1. Co3MnSc2 (space group Cmmm, No. 65): ML-DFT (r2SCAN) shear modulus μ 75 GPa
2. La2S4Zn (space group Fd-3m, No. 227): ML-r²SCAN+rVV10 shear modulus μ 21.2 GPa
3. RuTaTi4 (space group C2/m, No. 12): ML-DFT (r2SCAN) shear modulus μ 69 GPa
4. Al22Au2Si3Zr3 (space group R3m, No. 160): ML-DFT (PBEsol) shear modulus μ 51 GPa